Neural-network predictions for real and hypothetical materials (not calculations)

Task: estimate the ML-HSE06 hybrid DFT result for monoclinic barium tellurite (BaTeO$_{3}$) (P2$_{1}$/m).
Answer: low-frequency dielectric constant 13.9

Q: What does ML-r2SCANh give for Li3Zr2Si10B3O30 (P-1)?
A: The low-frequency dielectric constant is 6.17.

Task: estimate the ML-r2SCAN meta-GGA result for orthorhombic Zn$_{2}$GaPN$_{4}$ (Pmn2$_{1}$).
Answer: low-frequency dielectric constant 9.8

Q: What does ML-r2SCAN meta-GGA give for hexagonal NaAsO3NH3 (P63)?
A: The low-frequency dielectric constant is 5.56.

Task: estimate the ML-r2SCANh result for tetragonal Ca$_{3}$EuCl$_{4}$F$_{4}$ (P4mm).
Answer: low-frequency dielectric constant 9.6

Q: What does ML-r2SCAN meta-GGA give for orthorhombic B5Ba3O14PZn (Pmn2_1, orthorhombic)?
A: The low-frequency dielectric constant is 8.9.

Q: What does ML-r2SCAN meta-GGA give for monoclinic Tl$_{2}$BaNb$_{2}$O$_{7}$ (C2/m)?
A: The low-frequency dielectric constant is 80.

Task: estimate the ML-HSE06 hybrid DFT result for rhombohedral Ca$_{3}$CrO$_{6}$ (R-3).
Answer: low-frequency dielectric constant 18.2

Task: estimate the ML-r2SCAN meta-GGA result for orthorhombic ZnBeS$_{2}$ (Pmn2$_{1}$).
Answer: low-frequency dielectric constant 8.2

Task: estimate the ML-r2SCAN+U, with HSE06's ε∞ result for Cs2Rh2TiMo6O24 (P-1).
Answer: low-frequency dielectric constant 9.8

Task: estimate the ML-r2SCAN+U and HSE06 result for monoclinic RaMo(AsO$_{4}$)$_{2}$ (Cm).
Answer: low-frequency dielectric constant 11.8

Q: What does ML-r2SCAN meta-GGA give for BaLa2F8 (C2/m)?
A: The low-frequency dielectric constant is 12.3.

Task: estimate the ML-r2SCAN+U and HSE06 result for orthorhombic CuCa$_{3}$O$_{4}$ (Cmmm).
Answer: low-frequency dielectric constant 15.4

Task: estimate the ML-r2SCAN meta-GGA result for triclinic La$_{4}$Zr$_{3}$O$_{12}$ (P1).
Answer: low-frequency dielectric constant 27.7

Q: What does ML-r2SCAN+U, with HSE06's ε∞ give for monoclinic BaPb$_{2}$Co$_{3}$Ge$_{3}$O$_{12}$ (Pm)?
A: The low-frequency dielectric constant is 16.0.

Q: What does ML-r2SCAN+U and HSE06 give for Rb3MnF5 (Pmm2)?
A: The low-frequency dielectric constant is 7.7.

Task: estimate the ML-r2SCAN meta-GGA result for SrGa2O4 (P6322).
Answer: low-frequency dielectric constant 11.6

Q: What does ML-r2SCAN+U, with HSE06's ε∞ give for RbGdW2O8 (C2/c)?
A: The low-frequency dielectric constant is 12.9.

Task: estimate the ML-r2SCAN meta-GGA result for SmAsO4 (R-3c).
Answer: low-frequency dielectric constant 10.4

Q: What does ML-r2SCAN meta-GGA give for tetragonal Cd$_{4}$Te$_{3}$Se (P-4m2)?
A: The low-frequency dielectric constant is 10.6.

Task: estimate the ML-r2SCAN meta-GGA result for tetragonal Ba$_{2}$SnSiAs$_{4}$ (I-4).
Answer: low-frequency dielectric constant 19.5

Task: estimate the ML-r2SCAN and HSE06 result for AgAlTeO6 (Cc).
Answer: low-frequency dielectric constant 11.1

Q: What does ML-r2SCAN+U and HSE06 give for Rb2UCl5F (Cm)?
A: The low-frequency dielectric constant is 7.0.

Q: What does ML-r2SCAN+U and HSE06 give for triclinic Cu$_{6}$Ge$_{5}$O$_{14}$(CO$_{4}$) (P-1)?
A: The low-frequency dielectric constant is 6.7.

Q: What does ML-r2SCAN meta-GGA give for tetragonal CsF6Rb2Sc (I4/m, tetragonal)?
A: The low-frequency dielectric constant is 8.4.

Q: What does ML-r2SCAN+U and HSE06 give for orthorhombic NaRh$_{3}$O$_{6}$ (Cmcm)?
A: The low-frequency dielectric constant is 11.8.

Task: estimate the ML-HSE06 hybrid DFT result for Sr3Hf2O7 (I4/mmm).
Answer: low-frequency dielectric constant 47.6

Task: estimate the ML-r2SCAN+U and HSE06 result for monoclinic SrCrF$_{5}$ (C2/c).
Answer: low-frequency dielectric constant 5.50

Task: estimate the ML-r2SCAN meta-GGA result for monoclinic TbZnB$_{5}$O$_{10}$ (P2$_{1}$/c).
Answer: low-frequency dielectric constant 8.7

Task: estimate the ML-r2SCAN and HSE06 result for monoclinic PbZnF$_{4}$ (P2$_{1}$/c).
Answer: low-frequency dielectric constant 19.8

Q: What does ML-r2SCAN+rVV10 give for tetragonal BeAl$_{2}$Po$_{4}$ (I-4)?
A: The low-frequency dielectric constant is 11.5.

Task: estimate the ML-DFT (PBEsol) result for C2H3N3O4SZn (P-1).
Answer: low-frequency dielectric constant 4.97